Output of a DFT surrogate for real and hypothetical materials (not simulated directly).

monolayer GaSe on Re(10-10) by ML-r²SCAN+rVV10 -> work of separation without relaxation 2.01 J/m^2
1L-PtS<sub>2</sub> contacted by tin (101) by ML-r²SCAN+rVV10 -> work of separation without relaxation 0.48 J/m^2
monolayer antimonene on NiSi2(111) by ML-r²SCAN+rVV10 -> work of separation without relaxation 0.79 J/m^2
1L-Bi<sub>2</sub>Te<sub>3</sub> contacted by bismuth (01-12) by ML-r²SCAN+rVV10 -> work of separation without relaxation 0.35 J/m^2
1L-WS<sub>2</sub> contacted by Ti<sub>2</sub>CCl<sub>2</sub> by ML-r²SCAN+rVV10 -> work of separation without relaxation 0.30 J/m^2
1L-MoTe<sub>2</sub> contacted by vanadium ditelluride by ML-r²SCAN+rVV10 -> work of separation without relaxation 0.31 J/m^2
monolayer WS2 on Os(0001) by ML-r²SCAN+rVV10 -> work of separation without relaxation 1.35 J/m^2
1L-WSe<sub>2</sub> contacted by titanium carbide (100) by ML-r²SCAN+rVV10 -> work of separation without relaxation 0.43 J/m^2
1L-Sb<sub>2</sub>Te<sub>3</sub> contacted by arsenic (01-12) by ML-r²SCAN+rVV10 -> work of separation without relaxation 0.35 J/m^2
1L-SnS<sub>2</sub> contacted by arsenic (01-12) by ML-r²SCAN+rVV10 -> work of separation without relaxation 0.33 J/m^2
1L-ZrNCl contacted by iron (110) by ML-r²SCAN+rVV10 -> work of separation without relaxation 0.44 J/m^2
1L-MoTe<sub>2</sub> contacted by Cu<sub>3</sub>Au (111) by ML-r²SCAN+rVV10 -> work of separation without relaxation 0.89 J/m^2
monolayer GaTe on RhTe2 by ML-r²SCAN+rVV10 -> work of separation without relaxation 0.28 J/m^2
1L-PtSe<sub>2</sub> contacted by indium (001) by ML-r²SCAN+rVV10 -> work of separation without relaxation 0.51 J/m^2
1L-HfS<sub>2</sub> contacted by molybdenum (100) by ML-r²SCAN+rVV10 -> work of separation without relaxation 2.70 J/m^2
1L-GaS contacted by vanadium nitride (100) by ML-r²SCAN+rVV10 -> work of separation without relaxation 0.49 J/m^2
1L-HfSe<sub>2</sub> contacted by Ta<sub>2</sub>Se by ML-r²SCAN+rVV10 -> work of separation without relaxation 0.38 J/m^2
monolayer WSi2N4 on Td-MoTe2 by ML-r²SCAN+rVV10 -> work of separation without relaxation 0.27 J/m^2
1L-PtSe<sub>2</sub> contacted by nickel disilicide (111) by ML-r²SCAN+rVV10 -> work of separation without relaxation 0.72 J/m^2
monolayer GaS on Mo(100) by ML-r²SCAN+rVV10 -> work of separation without relaxation 4.36 J/m^2
monolayer ZrNCl on PdBi2 by ML-r²SCAN+rVV10 -> work of separation without relaxation 0.29 J/m^2
1L-PbI<sub>2</sub> contacted by zirconium silicon telluride by ML-r²SCAN+rVV10 -> work of separation without relaxation 0.19 J/m^2
1L-BiOBr contacted by thallium (0001) by ML-r²SCAN+rVV10 -> work of separation without relaxation 0.34 J/m^2
1L-ZrS<sub>3</sub> contacted by titanium nitride (110) by ML-r²SCAN+rVV10 -> work of separation without relaxation 2.94 J/m^2
1L-GaTe contacted by titanium nitride (100) by ML-r²SCAN+rVV10 -> work of separation without relaxation 0.53 J/m^2
1L-ZrS<sub>2</sub> contacted by silver (110) by ML-r²SCAN+rVV10 -> work of separation without relaxation 0.92 J/m^2
1L-ZrS<sub>2</sub> contacted by titanium diselenide by ML-r²SCAN+rVV10 -> work of separation without relaxation 0.26 J/m^2
1L-MoSSe (S side down) contacted by ruthenium (11-20) by ML-r²SCAN+rVV10 -> work of separation without relaxation 2.34 J/m^2
1L-h-BN contacted by nickel ditelluride by ML-r²SCAN+rVV10 -> work of separation without relaxation 0.25 J/m^2
1L-PtTe<sub>2</sub> contacted by zirconium ditelluride by ML-r²SCAN+rVV10 -> work of separation without relaxation 0.26 J/m^2
1L-MoSi<sub>2</sub>N<sub>4</sub> contacted by vanadium disulfide by ML-r²SCAN+rVV10 -> work of separation without relaxation 0.32 J/m^2
1L-GaSe contacted by iron (110) by ML-r²SCAN+rVV10 -> work of separation without relaxation 1.07 J/m^2